{"compound": "Ac₇Ti₉Ge₂₈Mo₇", "space_group": "P6₃/mmc, No. 194", "method": "ML-r²SCAN", "magnitude of the spin polarisation P at the Fermi energy [%]": 1.7}
{"compound": "Nd₂SrB₂", "space_group": "I-42d, No. 122", "method": "ML-r2SCAN+rVV10", "elastic modulus (E) [GPa]": 41.7}
{"compound": "RbGaFeF₆", "space_group": "Pnma, No. 62", "method": "ML-r²SCAN", "estimated direct gap E_g^dir [eV]": 1.62}
{"compound": "Li4MgHgGe2Te8", "space_group": "I-42m", "method": "ML-r2SCAN with spin–orbit coupling", "spin splitting of the conduction band [meV]": 0.0}